# A fitted model's guesses for known or invented materials (not simulated directly)

Q: What does an ML model of a dielectric-dependent hybrid+SOC give for β-Al0.25Ga1.75O3/β-Al2O3 on β-Al1.25Ga0.75O3(010) (remark: this method failed a lab check)?
A: The CBO (second layer relative to the first layer) is 1.93 eV.

Task: estimate the ML model of a dielectric-dependent hybrid+SOC result for the interface of Sr0.5Ca0.5Hf0.25Sn0.75O3 with PbTiO3, coherently strained to (001)-oriented KTaO3 (remark: this method failed a lab check).
Answer: CBO (second layer relative to the first layer) -1.34 eV

Task: estimate the ML model of a dielectric-dependent hybrid+SOC result for the interface of LaScO3 with Ba0.5Pb0.5Sn0.25Ti0.75O3, coherently strained to (001)-oriented KNbO3 (remark: this method failed a lab check).
Answer: CBO (second layer relative to the first layer) -2.82 eV

Q: What does an ML model of a dielectric-dependent hybrid+SOC give for the interface of β-Ga1.5In0.5O3 with β-In0.25Al0.75GaO3, coherently strained to (−201)-oriented β-Ga2O3 (remark: this method failed a lab check)?
A: The CBO (second layer relative to the first layer) is 0.69 eV.